Properties predicted by machine learning for materials that may not exist (not calculations)

When a neutral Te vacancy in Ba7Ca3Y6HgTe19 (space group Cm) (Te-rich) is calculated with ML-r2SCAN meta-GGA, the ΔE_f is 3.05 eV. When a neutral Tl vacancy defect in TlCaO3 (space group Cmcm) (Tl-rich conditions) is calculated with ML-r2SCAN meta-GGA, the ΔE_f is 4.38 eV. We ran ML-r2SCAN meta-GGA on a neutral Nb vacancy in Li4Al3NbO8 (space group P3m1) (Nb-rich) and found that its ΔE_f is 1.88 eV. When a neutral Zn vacancy in Ca4La15Mg3Zn27Ni3 (space group R3m) (Zn-rich) is calculated with ML-r2SCAN meta-GGA, the ΔE_f is 0.69 eV. When a neutral Sb vacancy defect in LaLi3Sb2 (space group P-3m1) (Sb-rich conditions) is calculated with ML-r2SCAN meta-GGA, the ΔE_f is 3.41 eV. We ran ML-r2SCAN meta-GGA on a neutral C vacancy defect in RuCoCaC2 (space group I-4m2) (C-rich conditions) and found that its ΔE_f is 0.97 eV. We ran ML-r2SCAN+rVV10 on a neutral Cu vacancy defect in AlCu5Si3Ag3Te12 (space group C2/m) (Cu-rich conditions) and found that its ΔE_f is 0.36 eV. We ran ML-r2SCAN meta-GGA on a neutral Ba vacancy defect in Ba5Nb2O11 (space group C2/c) (Ba-rich conditions) and found that its ΔE_f is 6.73 eV. When a neutral N vacancy defect in Ga2Ba5N4 (space group Cmce) (N-rich conditions) is calculated with ML-r2SCAN meta-GGA, the ΔE_f is 1.14 eV. When a neutral Te vacancy defect in V3SbTe2 (space group P-31m) (Te-rich conditions) is calculated with ML-r2SCAN meta-GGA, the ΔE_f is 3.22 eV. When a neutral O vacancy defect in Ag3KO2 (space group Ibam) (O-rich conditions) is calculated with ML-r2SCAN meta-GGA, the ΔE_f is 2.12 eV. We ran ML-r2SCAN meta-GGA on a neutral O vacancy in SnV4O12 (space group C2/c) (O-rich) and found that its ΔE_f is 3.05 eV. When a neutral Sc vacancy in LiScPa4O12 (space group C2/c) (Sc-rich) is calculated with ML-r2SCAN meta-GGA, the ΔE_f is 13.71 eV. We ran ML-r2SCAN meta-GGA on a neutral In vacancy defect in InCu2BTe4 (space group I-4) (In-rich conditions) and found that its ΔE_f is 1.67 eV. When a neutral Ti vacancy defect in PtTi (space group Cmcm) (Ti-rich conditions) is calculated with ML-r2SCAN meta-GGA, the ΔE_f is 2.97 eV. When a neutral P vacancy defect in InSiPSe (space group R3m) (P-rich conditions) is calculated with ML-r2SCAN meta-GGA, the ΔE_f is 2.67 eV.